Note: every value here is a machine-learned estimate of the named method's result; none was calculated or measured. Some random noise has been added.

[ML-estimated r2SCAN] The work of separation (relaxed, with the impurity staying on whichever surface gives the lower energy) for rock salt-type NbN(001) covered first with P at an areal density of 12.2 nm^-2 and then with Au(111) (remark: not checked against measurements) is 0.58 J/m2.
Our ML-estimated r2SCAN estimate of the bulk-to-interface segregation energy for interstitial S placed at the TaN (rock salt)-on-Si(111) interface (remark: an idealized interface) is -1.5 eV.
According to ML-estimated HSE06, the pairing energy (isolated neutral defects minus neutral pair, positive if bound) for Mo at an interstitial site and Pt occupying one Ti site on neighbouring sites in tetragonal SrTiO3 equals 5.8 eV.
When a film of Hf(0001) on Pd2Si(11-21) (Fe2P structure) with Ti at an areal density of 2.8 nm^-2 at the interface (remark: this method has passed no lab check, and failed one on pairs that react) is treated with ML-estimated r2SCAN+rVV10, the work of separation (relaxed, with the impurity staying on whichever surface gives the lower energy) is 3.9 J/m2.
When the Al_Si substitutional defect at the interface that Si(110) forms with LaIr2 (remark: an idealized interface) is treated with ML-estimated r2SCAN, the solute segregation energy (energy with the dopant at its preferred interface site less that with it in the semiconductor) is -1.2 eV.
The ML-estimated HSE06 pair stabilization energy (energy saved by combining two neutral defects into a neutral complex) for the 1NN complex of Mn substituting for Si with substitutional Fe on the Si site in Si (Fd-3m) is 1.4 eV.
With the ML-estimated HSE06 functional, the pairwise binding energy for SiGe, ordered as zinc blende (the real alloy is random) containing the Sc-on-Si substitution and the Ni_i defect as nearest neighbours (remark: all defects neutral) works out to 1.2 eV.
Q: What is the ML-estimated HSE06 complex binding energy (sum of the two neutral formation energies minus that of the neutral pair) for Na on a host lattice site directly beside substitutional Hf in Si? A: 2.4 eV.
The value we adopt for the ML-estimated HSE06 neutral-interstitial binding energy of one N atom in an interstitial position bound to the C2V complex in Si (Fd-3m) is about 2.5 eV.
For the Te_O substitutional defect directly beside Sn at a site normally held by Hf in monoclinic HfO2, the neutral complex binding energy at the ML-estimated HSE06 level of theory is 1.0 eV.
Density functional theory with ML-estimated HSE06 puts the neutral-state binding energy for W at an interstitial site next to Nb on a host lattice site in germanium at about 1.6 eV.
The short answer is that the ML-estimated HSE06 pair dissociation energy (energy needed to split the neutral pair into isolated neutral defects) for the nearest-neighbour pair of interstitial Cr and Y at a site normally held by Si in zircon, ZrSiO4 is about 6.2 eV.
The value we adopt for the ML-estimated HSE06 defect-defect binding energy of P substituting for Si with an extra Co atom between lattice sites as its nearest neighbour in Si (remark: all defects neutral) is 0.6 eV.
Going by ML-estimated r2SCAN+rVV10, the work of separation (relaxed, with the impurity staying on whichever surface gives the lower energy) for the Os(0001)/BeO(11-20) (wurtzite structure) stack with S at an areal density of 13.5 nm^-2 between the layers (remark: this method failed a lab check: a work of adhesion's change between two substrates) should be 0.5 J/m².
Within ML-estimated r2SCAN, the segregation energy (negative when the best interface site is more stable than a site inside the semiconductor) for one B atom in place of a host Si atom at the interface of SiGe(001) with an overlayer of NiGe (remark: an idealized interface) comes to about 0.39 eV.
Question: For an extra Al atom between lattice sites at the SiGe(110) face beneath a layer of RhGe (remark: an idealized interface), what is the interfacial segregation energy (energy at the preferred interface site, taking the semiconductor interior as zero) in ML-estimated r2SCAN? Answer: -2.72 eV.
The ML-estimated r2SCAN relaxed work of separation (cost per unit area of detaching the film, with the impurity on the more favourable face) for Zr-ended SrZrO3(101) (orthorhombic perovskite structure) coated with Cr(110), with a sheet density of 1.2e15 O atoms per cm² at the boundary (remark: not checked against measurements) is 1.02 J/m².
The work of separation for a film of Ag(111) on Ta-ended TaN(0001) (ε-TaN structure) with an amount of F equivalent to 0.77 ML at the interface (remark: not checked against measurements), according to ML-estimated r2SCAN, is 0.2 J/m2.
